These calculated values have been blurred a little, so none is exact

Crystal & Symmetry & Case & Functional & Result \\
\hline
monoclinic hafnia & - & C(O) & approximate HSE06 & E(1+/3+) - E_VBM 2.93 eV \\
4H-SiC & P63mc & C on Si's site next to C on Si's site & approximate HSE06 & E_CBM - E(1+/2+) 3.76 eV \\